P-3m1 CaO2H2(0001) on F-43m ZnS(110) by ML-r²SCAN+rVV10 with HSE06 band edges -> conduction band offset of CaO$_{2}$H$_{2}$ with respect to ZnS 3.32 eV
Ar(100) (Fm$\bar{3}$m) on top of Ca$_{2}$Si(011) (Pnma) by ML-r²SCAN+rVV10 with HSE06 band edges -> conduction band offset of Ar with respect to Ca$_{2}$Si 1.08 eV
RbLuSe$_{2}$(0001) (R$\bar{3}$m) on top of MgF$_{2}$(110) (P4$_{2}$/mnm) by ML-r²SCAN+rVV10 with HSE06 band edges -> conduction band offset of RbLuSe$_{2}$ with respect to MgF$_{2}$ 1.65 eV
Si$_{3}$N$_{4}$(10$\bar{1}$0) (P31c) on top of ZnS(100) (F$\bar{4}$3m) by ML-r²SCAN+rVV10 with HSE06 band edges -> conduction band offset of Si$_{3}$N$_{4}$ with respect to ZnS 2.70 eV
Pnma GdScO3(001) on R-3m TlErS2(0001) by ML-r²SCAN+rVV10 with HSE06 band edges (remark: 4f levels left out) -> conduction band offset of GdScO$_{3}$ with respect to TlErS$_{2}$ 2.22 eV
MoTe$_{2}$(0001) (P6$_{3}$/mmc) on top of Sr$_{4}$P$_{2}$O(101) (I4/mmm), coincidence cell 3 by ML-r²SCAN+rVV10 with HSE06 band edges -> conduction band offset of MoTe$_{2}$ with respect to Sr$_{4}$P$_{2}$O -1.22 eV
LaOF(100) (P4/nmm) on top of AlGa$_{3}$N$_{4}$(010) (Cm) [wurtzite (11-20)] by ML-r²SCAN+rVV10 with HSE06 band edges -> conduction band offset of LaOF with respect to AlGa$_{3}$N$_{4}$ 1.12 eV
BN(110) (F$\bar{4}$3m) on top of GeAsSe(001) (Pnna) by ML-r²SCAN+rVV10 with HSE06 band edges -> conduction band offset of BN with respect to GeAsSe 1.96 eV
HfSe$_{3}$(001) (P2$_{1}$/m) on top of YNiBi(110) (F$\bar{4}$3m) by ML-r²SCAN+rVV10 with HSE06 band edges -> conduction band offset of HfSe$_{3}$ with respect to YNiBi -0.08 eV
Ibam Ba2ZnAs2(110) on I-42d CuInSe2(110) by ML-r²SCAN+rVV10 with HSE06 band edges -> conduction band offset of Ba$_{2}$ZnAs$_{2}$ with respect to CuInSe$_{2}$ 0.96 eV
LiBr(100) (Fm$\bar{3}$m) on top of TeO$_{2}$(100) (P4$_{1}$2$_{1}$2) by ML-r²SCAN+rVV10 with HSE06 band edges -> conduction band offset of LiBr with respect to TeO$_{2}$ 2.45 eV
ZrO$_{2}$(210) (Pca2$_{1}$) on top of SrMg$_{2}$Bi$_{2}$(10$\bar{1}$1) (P$\bar{3}$m1) by ML-r²SCAN+rVV10 with HSE06 band edges -> conduction band offset of ZrO$_{2}$ with respect to SrMg$_{2}$Bi$_{2}$ 0.26 eV
CaF$_{2}$(110) (Fm$\bar{3}$m) on top of In$_{6}$S$_{7}$(101) (P2$_{1}$/m), coincidence cell 2 by ML-r²SCAN+rVV10 with HSE06 band edges -> conduction band offset of CaF$_{2}$ with respect to In$_{6}$S$_{7}$ 3.86 eV
InGaAs$_{2}$(100) (P$\bar{4}$m2) [zincblende (110)] on top of LaAlO$_{3}$(0001) (R$\bar{3}$c) by ML-r²SCAN+rVV10 with HSE06 band edges -> conduction band offset of InGaAs$_{2}$ with respect to LaAlO$_{3}$ -1.15 eV
ZrGeO$_{4}$(001) (I4$_{1}$/a) on top of Si(100) (Fd$\bar{3}$m), coincidence cell 4 by ML-r²SCAN+rVV10 with HSE06 band edges -> conduction band offset of ZrGeO$_{4}$ with respect to Si 0.58 eV
I-42d AgGaS2(101) on F-43m NaI(110) by ML-r²SCAN+rVV10 with HSE06 band edges -> conduction band offset of AgGaS$_{2}$ with respect to NaI -1.51 eV
P63/mmc ScAl3C3(0001) on Fd-3m ZnGa2O4(111) by ML-r²SCAN+rVV10 with HSE06 band edges -> conduction band offset of ScAl$_{3}$C$_{3}$ with respect to ZnGa$_{2}$O$_{4}$ 0.37 eV
Rb$_{2}$HgO$_{2}$(001) (I4/mmm) on top of GeO$_{2}$(110) (P4$_{2}$/mnm) by ML-r²SCAN+rVV10 with HSE06 band edges -> conduction band offset of Rb$_{2}$HgO$_{2}$ with respect to GeO$_{2}$ 2.67 eV
Fm-3m LiCl(100) on P42/mnm SnO2(101) by ML-r²SCAN+rVV10 with HSE06 band edges -> conduction band offset of LiCl with respect to SnO$_{2}$ 5.11 eV
Mg$_{2}$V$_{2}$O$_{7}$(001) (P$\bar{1}$) on top of DyNiSb(110) (F$\bar{4}$3m) by ML-r²SCAN+rVV10 with HSE06 band edges (remark: 4f levels left out) -> conduction band offset of Mg$_{2}$V$_{2}$O$_{7}$ with respect to DyNiSb -0.04 eV
SiSe$_{2}$(010) (Ibam) on top of InAs(110) (F$\bar{4}$3m) by ML-r²SCAN+rVV10 with HSE06 band edges -> conduction band offset of SiSe$_{2}$ with respect to InAs 1.09 eV
RuSi(110) (P2$_{1}$3) on top of CuInSe$_{2}$(110) (I$\bar{4}$2d) by ML-r²SCAN+rVV10 with HSE06 band edges -> conduction band offset of RuSi with respect to CuInSe$_{2}$ 0.60 eV
CuAlO$_{2}$(10$\bar{1}$0) (P6$_{3}$/mmc) on top of B(10$\bar{1}$1) (R$\bar{3}$m) by ML-r²SCAN+rVV10 with HSE06 band edges -> conduction band offset of CuAlO$_{2}$ with respect to B -0.30 eV
Ba$_{3}$P$_{4}$(010) (Fdd2) on top of ZnAl$_{2}$S$_{4}$(110) (Fd$\bar{3}$m) by ML-r²SCAN+rVV10 with HSE06 band edges -> conduction band offset of Ba$_{3}$P$_{4}$ with respect to ZnAl$_{2}$S$_{4}$ 0.02 eV